Within ML-HSE06, the Na2Mg(CO3)2(01-12) surface [R-3, #148] (from the bulk band edges) is found to have an E_vac − E_VBM of 7.29 eV.
Within ML-r2SCAN+U, the beta-Ni2P2O7(20-1) surface (from the bulk band edges) is found to have an E_vac − E_VBM of 9.11 eV.
the Ca2GaSbN4(100) surface [Pmn21, #31] (from the bulk band edges) was studied in ML-HSE06, where its E_vac − E_VBM equals 4.31 eV.
the Sr3Hf2O7(20-1) surface [C2/c, #15] (from the bulk band edges) was studied in ML-HSE06, where its E_vac − E_VBM equals 5.43 eV.
Within ML-HSE06, the (100) surface of CdGeAs2 [Pna21] (from the bulk band edges) is found to have an E_vac − E_VBM of 5.16 eV.
Within ML-r2SCAN, the Ba2CdB2S6(100) surface [C2/m, #12] (from the bulk band edges) is found to have an E_vac − E_VBM of 5.11 eV.
The (11-20) surface of Mg2SeS [P3m1] (from the bulk band edges) was studied in ML-r2SCAN, where its E_vac − E_VBM equals 6.50 eV.
the Cs2CF6(110) surface [Fm-3m, #225] (from the bulk band edges) was studied in ML-r2SCAN, where its E_vac − E_VBM equals 8.50 eV.
Within ML-r2SCAN+U, the CoMnF6(10-1) surface [C2/c, #15] (from the bulk band edges) is found to have an E_vac − E_VBM of 8.75 eV.
Within ML-HSE06, the InSbSe3(011) surface [Pnma, #62] (from the bulk band edges) is found to have an E_vac − E_VBM of 5.77 eV.
the GeTcO3(01-15) surface [R-3, #148] (from the bulk band edges) was studied in ML-r2SCAN, where its E_vac − E_VBM equals 5.43 eV.
Within ML-HSE06, the (001) surface of Ba2SrIn2O6 [I4/mmm] (from the bulk band edges) is found to have an E_vac − E_VBM of 4.77 eV.
the B22P4S3(01-15) surface [R-3m, #166] (from the bulk band edges) was studied in ML-HSE06, where its E_vac − E_VBM equals 6.50 eV.
the LiScSe2(0001) surface [R-3m, #166] (from the bulk band edges) was studied in ML-HSE06, where its E_vac − E_VBM equals 4.33 eV.
Within ML-HSE06, the C4H6O7Sr(100) surface [P21, #4] (from the bulk band edges) is found to have an E_vac − E_VBM of 7.57 eV.
Within ML-r2SCAN+U, the (001) surface of NaLiFe2F8 [Pmm2] (from the bulk band edges) is found to have an E_vac − E_VBM of 8.83 eV.
Within ML-r2SCAN, the HfTi2InGaO9(10-14) surface [R-3m, #166] (from the bulk band edges) is found to have an E_vac − E_VBM of 7.37 eV.
Within ML-HSE06, the (100) surface of BeCl2 [C2/m] (from the bulk band edges) is found to have an E_vac − E_VBM of 8.95 eV.
Within ML-r2SCAN, the (101) surface of BaYO(BO3) [Pnma] (from the bulk band edges) is found to have an E_vac − E_VBM of 5.29 eV.
Within ML-HSE06, the (110) surface of Tl2TeBr6 [Fm-3m] (from the bulk band edges) is found to have an E_vac − E_VBM of 6.93 eV.
the Ba9Sr3Sc4Se12S10(011) surface [P21, #4] (from the bulk band edges) was studied in ML-r2SCAN+rVV10, where its E_vac − E_VBM equals 4.47 eV.
the GdMgAsO(101) surface [P4/nmm, #129] (from the bulk band edges) was studied in ML-r2SCAN, where its E_vac − E_VBM equals 3.85 eV.
Within ML-r2SCAN, the orthorhombic HfMo2O8(010) surface (from the bulk band edges) is found to have an E_vac − E_VBM of 9.68 eV.
the SrMg2B6Se12(100) surface [I-4, #82] (from the bulk band edges) was studied in ML-HSE06, where its E_vac − E_VBM equals 6.38 eV.
The (113) surface of Li19Mg2NbO14 [P42/ncm] (from the bulk band edges) was studied in ML-r2SCAN, where its E_vac − E_VBM equals 4.70 eV.
The (110) surface of CuAuGa2S4 [I-4] (from the bulk band edges) was studied in ML-HSE06, where its E_vac − E_VBM equals 6.10 eV.
Within ML-r2SCAN, the BeSnF6(01-12) surface [R-3, #148] (from the bulk band edges) is found to have an E_vac − E_VBM of 11.44 eV.
the Mg5TeS4(100) surface [I-4m2, #119] (from the bulk band edges) was studied in ML-r2SCAN+rVV10, where its E_vac − E_VBM equals 5.54 eV.
Within ML-HSE06, the NaMg2AlS4(101) surface [I-42m, #121] (from the bulk band edges) is found to have an E_vac − E_VBM of 6.33 eV.
the NiMnO3(01-12) surface [R-3, #148] (from the bulk band edges) was studied in ML-r2SCAN+U, where its E_vac − E_VBM equals 6.57 eV.
the AlMoO4F(20-1) surface [C2/m, #12] (from the bulk band edges) was studied in ML-r2SCAN, where its E_vac − E_VBM equals 9.66 eV.
Within ML-HSE06, the Nd(OH)2F(10-1) surface [P21/m, #11] (from the bulk band edges) (remark: 4f levels left out) is found to have an E_vac − E_VBM of 7.14 eV.